Output of a DFT surrogate:

[ML-r2SCAN+rVV10] Ga(010)/molybdenum disilicide-type MoSi₂(101) (remark: this method failed a lab check): ideal work of separation (W_sep) = 2.37 J m-2
[ML-HSE06] orthorhombic GdPdZn₂ (Cmcm): predicted E_gap = 0.00 eV
[ML-PBEsol] monoclinic MgRh₂Cu (C2/m): modulus of rigidity = 70 GPa
[ML-r2SCAN+U] hexagonal MnInReO₇ (P6₃/m), at a temperature of 300 K: lattice contribution to thermal conductivity in the isotopically pure limit = 3.4 W m-1 K-1
[ML-r2SCAN+rVV10] bilayer of Pd₅VI₂ (remark: this method failed a lab check): interfacial work of separation = 0.377 J m-2
[ML-r2SCAN+rVV10] rhombohedral ZrHSCl (R3m): modulus of rigidity = 25.5 GPa
[ML-r2SCAN+rVV10] trigonal CdGeSe₂ (P3m1), at a temperature of 300 K: lattice contribution to thermal conductivity in the isotopically pure limit = 1.78 W m-1 K-1
[ML-r2SCAN+rVV10] amorphous Ti72H28 at 2.196 g/cm³ (remark: a learned potential made the glass): Young's modulus E = 111 GPa
[ML-r²SCAN] monoclinic Hf₁₆Ru₄Rh₉N₃ (Cm): modulus of rigidity = 82 GPa
[ML-r2SCAN, quasi-harmonic to first order] hexagonal ordered Zr₀.₅Ti₀.₅Pt₃ (P6₃/mmc): αV/3 at room temperature (r2SCAN) = 8.8 ppm/K
[ML-r2SCAN+rVV10] a-(SiO₂)₀.₄₈₁(WO₃)₀.₄₂₆(Ta₂O₅)₀.₀₉₃ (remark: a learned potential made the glass): Young's modulus E = 47.8 GPa
[ML-r²SCAN] Tl2CuTaS4 (Fddd), neutral S vacancy, S-rich: ΔEf = 3.23 eV
[ML-r²SCAN] rhombohedral Er₂ZnW₃ (R3̄m): formation energy from the elements = 0.01 eV/atom
[ML-r2SCAN+rVV10] hexagonal Zr₃Al₃C₅(0001) covered by fcc Pt(110) (remark: this method failed a lab check): separation work = 4.64 J m-2
[ML-r²SCAN] a-GeO₂–TiO₂ (87 mol% GeO₂, 13 mol% TiO₂) (remark: a learned potential made the glass): energy of formation per atom = -2.21 eV/atom
[ML-r²SCAN] cubic SeTi (210) surface (Pm3̄m): surface energy γ = 0.44 J m-2
[ML-HSE06] chalcopyrite MgSiSb₂ (110) surface, from the bulk band edges: ionisation energy = 5.04 eV
[ML-r²SCAN] Mg8Pt2Ge (C2/m): formation energy from the elements = -0.45 eV/atom
[ML-r2SCAN+rVV10] monoclinic Cu₂MgGeSe₂S₂ (P2₁) (remark: without LO-TO splitting): highest phonon wavenumber at q = 0 (without LO–TO splitting) = 369 cm-1
[ML-r2SCAN+rVV10 with HSE06 band edges] R-3m SrNiF6(10-10) on P2/c InTaO4(010): valence band discontinuity ΔEv (positive if higher in SrNiF₆) = -2.44 eV
[ML-r²SCAN] monoclinic Y₆Zr₂N (241) surface (C2/c): workfunction = 3.25 eV
[ML-r²SCAN] tetragonal Nb₃Ni₇S₂ (001) surface (P4̄m2): adsorption energy E_ads of O at the r2SCAN level = 1.85 eV
[ML-r2SCAN+rVV10 with HSE06 band edges] monoclinic BiIn₂GaS₆ (P2₁/m), Cl incorporated on the S sublattice, optimal growth conditions for forming the defect (remark: further charges may be stable): formation energy for EF in the middle of the band gap = -0.02 eV
[ML-r2SCAN with HSE06 band edges] Ta₃B₄ contact to β-Ga₂O₃(100) (remark: this method failed a lab check): n-type SBH = 0.34 eV
[ML-r2SCAN+rVV10] monolayer TiS3 on 1T-TaSe2: unrelaxed W_sep = 0.30 J m-2
[ML-r²SCAN] triclinic K₂CaTe₂P₄O₁₆ (P1̄): high-frequency relative permittivity = 2.90
[ML-r²SCAN] rhombohedral Sr₂YSbO₆ (112̄0) surface (R3̄): ionisation energy = 5.83 eV
[ML-HSE06 with spin–orbit coupling] AlAs₁₋ₓSbₓ (x = 0.75)/In₀.₀₆₂₅Al₀.₉₃₇₅As₀.₅₆₂₅Sb₀.₄₃₇₅ heterojunction, strained to In₀.₁₂₅Al₀.₈₇₅Sb (001) (remark: this method failed a lab check): conduction band discontinuity ΔEc (positive if higher in In₀.₀₆₂₅Al₀.₉₃₇₅As₀.₅₆₂₅Sb₀.₄₃₇₅) = -0.17 eV
[ML-r²SCAN] Co₈₆Zr₆B₈ amorphous alloy (at.%) (remark: a learned potential made the glass; the modulus is about 15% above a fully relaxed glass's): Young's modulus E = 154 GPa
[ML-r2SCAN+D3] a-Ge₁₂As₃₄Sb₂₅S₂₉ (at.%) (remark: a learned potential made the glass): predicted gap without tail states = 1.33 eV
[ML-r2SCAN+U and HSE06] chlormanganokalite (K₄MnCl₆): high-frequency relative permittivity = 2.50
[ML-r2SCAN+rVV10 with HSE06 band edges] R-3 BaSnF6(01-12) on Fm-3m HfO2(110): valence band discontinuity ΔEv (positive if higher in BaSnF₆) = -3.81 eV